Estimated by a model fitted to DFT

surrogate HSE06 predicts that the zirconium-boron pair (ZrHf–BHf) in ferroelectric orthorhombic HfO2 has a binding energy of the complex for neutral pair from neutral constituents (energy cost of separating the pair) of 0.03 eV.
ML-estimated HSE06 predicts that Hf on Ga's site next to interstitial K in beta-Ga2O3 (space group C2/m) has a binding energy of the complex for Fermi level at the host's own trapped hole's level (energy cost of separating the pair) of -0.34 eV.
ML-estimated HSE06 gives the vacancy-arsenic pair (VAl–AsN) in w-AlN (remark: shallow levels aren't counted) a (0/−) thermodynamic transition level above the valence band edge of 2.66 eV.
ML-HSE06 gives the molybdenum-beryllium pair (MoGe–BeGe) in rutile GeO2 (space group #136) a binding energy of the complex for Be_{Ge} (q = 0) + Mo_{Ge} (q = +2) -> (Be_{Ge}-Mo_{Ge}) (q = +2) (energy cost of separating the pair) of 0.57 eV.
surrogate HSE06 predicts that the potassium-iodine pair (K_{i}–I_{O}) in indium gallium zinc oxide InGaZnO4 (space group #10) (alloy with ordered site occupancy) has a binding energy of the complex for neutral pair from neutral constituents (energy cost of separating the pair) of -0.23 eV.
ML-HSE06 gives the nitrogen-chlorine pair (NC–ClC) in 4H-SiC a binding energy of the complex for Cl_{C} (q = 0) + N_{C} (q = +1) -> (Cl_{C}-N_{C}) (q = +1) (energy cost of separating the pair) of 0.28 eV.
ML-predicted HSE06 predicts that the iron-fluorine pair (Fe_{i}–F_{N}) in hexagonal GaN (remark: shallow levels aren't counted) has a (3+/2+) thermodynamic transition level above the valence band edge of 1.17 eV.
ML-HSE06 predicts that the nickel-beryllium pair (Ni_{i}–Be_{C}) in C (space group #227) has a binding energy of the complex for Be_{C} (q = -1) + Ni_{i} (q = +1) -> (Be_{C}-Ni_{i}) (q = 0) (energy cost of separating the pair) of 3.77 eV.